Surrogate-model predictions

cubic Nb₃Al₂C(100)/tetragonal Ti₅Se₄(110) | ML-estimated r2SCAN+rVV10 | work of separation 2.16 J/m2
orthorhombic Ag₂GeS₃(100)/anti-Ruddlesden–Popper Ca₄Bi₂O(001) | ML-estimated r2SCAN+rVV10 | work of separation 0.96 J/m2